Machine-learning estimates, not calculations

compound, method, remark, work of separation W_sep [J m-2]
C2/m Ni3Sn4(001) on Fm-3m SrF2(110), ML-predicted r2SCAN+rVV10, this method failed a lab check: work of separation, 0.4
cubic niobium monoxide (100) grown on orthorhombic distrontium silicide (001), ML-predicted r2SCAN+rVV10, this method failed a lab check: work of separation, 1.9
I-42d CdSiAs2(110) on Pnma Sr2Sn(001), ML-predicted r2SCAN+rVV10, -, 1.1
Pmn21 WTe2(001) on I41/amd YSi2(101), ML-predicted r2SCAN+rVV10, -, 0.8
Cu3Au-type HfIr3 (100) grown on rhombohedral yttrium oxyfluoride (0001), ML-predicted r2SCAN+rVV10, this method failed a lab check: work of separation, 0.8
cubic LiZn (100) grown on cubic iron rhodium (100), ML-predicted r2SCAN+rVV10, -, 3.4
Pnma Pt2Ge3(100) on F-43m InSb(110), ML-predicted r2SCAN+rVV10, this method failed a lab check: work of separation, 1.3
P6222 TaGe2(10-10) on Fm-3m YSe(100), ML-predicted r2SCAN+rVV10, -, 1.8